Q: What does ML-r2SCAN with HSE06's shift give for amorphous Hf64B22Y8Si6 oxide (remark: a learned potential made the glass; this method failed a lab check)?
A: The predicted E_Tauc is 5.7 eV.

Q: What does ML-r2SCAN with HSE06's shift give for amorphous As22Ge33La19Se26 (remark: a learned potential made the glass; this method failed a lab check)?
A: The predicted E_Tauc is 1.1 eV.

Task: estimate the ML-r2SCAN with HSE06's shift result for melt-quenched amorphous Mg41Te13Se46 (remark: a learned potential made the glass; this method failed a lab check).
Answer: predicted E_Tauc 2.2 eV

Task: estimate the ML-r2SCAN with HSE06's shift result for amorphous Si90Zr10 oxynitride with 19% N (remark: a learned potential made the glass; this method failed a lab check).
Answer: predicted E_Tauc 4.7 eV

Q: What does ML-r2SCAN with HSE06's shift give for melt-quenched amorphous 93.6SiO2·3.2P2O5·3.2La2O3 (remark: a learned potential made the glass; this method failed a lab check)?
A: The predicted E_Tauc is 6.9 eV.

Task: estimate the ML-r2SCAN with HSE06's shift result for melt-quenched amorphous 45Nb2O5·27.9TiO2·10.1La2O3·17.1SiO2 (remark: a learned potential made the glass; this method failed a lab check).
Answer: predicted E_Tauc 4.3 eV

Task: estimate the ML-r2SCAN with HSE06's shift result for melt-quenched amorphous Si0.79Ge0.21O1.607N0.262 (remark: a learned potential made the glass; this method failed a lab check).
Answer: predicted E_Tauc 5.1 eV

Task: estimate the ML-r2SCAN with HSE06's shift result for melt-quenched amorphous In10Ga8Te71S11 (remark: a learned potential made the glass; this method failed a lab check).
Answer: predicted E_Tauc 0.7 eV

Q: What does ML-r2SCAN with HSE06's shift give for amorphous La43Hf24Al17Si16 oxide (remark: a learned potential made the glass; this method failed a lab check)?
A: The predicted E_Tauc is 5.8 eV.

Q: What does ML-r2SCAN with HSE06's shift give for melt-quenched amorphous In7Te74S19 (remark: a learned potential made the glass; this method failed a lab check)?
A: The predicted E_Tauc is 0.6 eV.

Task: estimate the ML-r2SCAN with HSE06's shift result for melt-quenched amorphous 72SiO2·18BaO·10MgO (remark: a learned potential made the glass; this method failed a lab check).
Answer: predicted E_Tauc 6.4 eV

Q: What does ML-r2SCAN with HSE06's shift give for melt-quenched amorphous Ge13Si35As37Te15 (remark: a learned potential made the glass; this method failed a lab check)?
A: The predicted E_Tauc is 0.8 eV.